Surrogate-model predictions

[ML-HSE06 hybrid DFT] C (Fd-3m), Se on C's site next to Sn on C's site: E_bind for neutral pair from neutral constituents (positive if bound) = -0.98 eV
[ML-estimated HSE06 hybrid DFT] monoclinic HfO2 (P21/c), nearest-neighbor Se_O–Co_i pair: E_bind for (Se_O–Co_i)^{••••} formed from Se_O^{••} + Co_i^{••} (positive if bound) = -0.55 eV